At the ML-r²SCAN level, the silver hafnium sulfide Ag2HfS3 (space group C2/m, #12) shows a CBM effective mass of 0.96 m0. According to ML-r2SCAN+rVV10, Fr2SiCl6 (space group Fm-3m, #225) has a CBM effective mass of 0.59 m0. According to ML-r2SCAN+rVV10, MgPNS2 (space group Cmc21, #36) has a CBM effective mass of 0.79 m0. At the ML-r2SCAN+rVV10 level, CdSbSe2Cl (space group I222, #23) shows a CBM effective mass of 0.47 m0. According to ML-r2SCAN+U, MnB4O7 (space group P213) has a CBM effective mass of 11.2 m0. At the ML-r²SCAN level, K2Li4HfCu4S7 (space group P21, #4) shows a CBM effective mass of 0.74 m0. At the ML-r²SCAN level, Cs2LiGa2H11Rh2 (space group P21, #4) shows a CBM effective mass of 1.17 m0. According to ML-r²SCAN, In4Ge3O12 (space group Pba2, #32) has a CBM effective mass of 0.251 m0. At the ML-r²SCAN level, ordered Hf1.5Zr1.5ScN5 (space group I41/amd, #141) shows a CBM effective mass of 0.34 m0. At the ML-r²SCAN level, the barium beryllium selenide BaBeSe2 (space group Cm, #8) shows a CBM effective mass of 0.54 m0. According to ML-r2SCAN+rVV10, HfO(C2O4) (space group I-4m2, #119) has a CBM effective mass of 1.60 m0. According to ML-r²SCAN, NaNb(PO4)2 (space group P4/nmm, #129) has a CBM effective mass of 2.04 m0. According to ML-r2SCAN+rVV10, the potassium thallium indium chloride KTlIn2Cl8 (space group I-4, #82) has a CBM effective mass of 1.33 m0. At the ML-r2SCAN+rVV10 level, LaScH2I4 (space group Pna21, #33) shows a CBM effective mass of 4.6 m0. According to ML-r2SCAN+U, BaMgNbCoO6 (space group F-43m) has a CBM effective mass of 1.21 m0. According to ML-r²SCAN, Cu2InVSe4 (space group Ama2) has a CBM effective mass of 3.5 m0. At the ML-r²SCAN level, the potassium cesium thallium fluoride KCsTlF5 (space group C2/c, #15) shows a CBM effective mass of 0.89 m0. According to ML-r2SCAN+rVV10, FrRb2NpSe2S2 (space group P2/m) has a CBM effective mass of 5.0 m0. At the ML-r2SCAN+rVV10 level, CsTeSe3 (space group C2/c) shows a CBM effective mass of 0.43 m0. According to ML-r²SCAN, DyTa2GeIrO11 (space group P-31c) has a CBM effective mass of 8.3 m0. According to ML-r2SCAN+U, the radium manganese fluoride RaMnF5 (space group P21/m, #11) has a CBM effective mass of 12.4 m0. According to ML-r2SCAN+rVV10, Se11H15V5O2 (space group P-1, #2) has a CBM effective mass of 10.7 m0. According to ML-r2SCAN+U, the strontium molybdenum oxide Sr3Mo2O8 (space group Ccc2, #37) has a CBM effective mass of 4.6 m0. At the ML-r2SCAN+rVV10 level, CH3ScH3TaO2·H2O (space group P21) shows a CBM effective mass of 3.6 m0. According to ML-r²SCAN, C14H15NO3S (space group Cc, #9) has a CBM effective mass of 7.6 m0. At the ML-r²SCAN level, K4Cu2Te2S (space group C2/c, #15) shows a CBM effective mass of 0.44 m0. According to ML-r²SCAN, Cs2IrBr2F4 (space group P-1, #2) has a CBM effective mass of 29 m0. According to ML-r2SCAN+U, Rb2FeBr2F2 (space group C2/m, #12) has a CBM effective mass of 1.96 m0. At the ML-r2SCAN+rVV10 level, ordered Cd0.75Zn0.25Cl2 (space group R-3m, #166) shows a CBM effective mass of 0.39 m0. According to ML-r2SCAN+rVV10, C7H7GeN2O (space group P21/c) has a CBM effective mass of 4.4 m0. At the ML-r2SCAN+rVV10 level, K3Y2USe6 (space group C2/m) shows a CBM effective mass of 0.54 m0. According to ML-r2SCAN+rVV10, the thallium samarium telluride TlSmTe2 (space group R-3m, #166) has a CBM effective mass of 0.60 m0.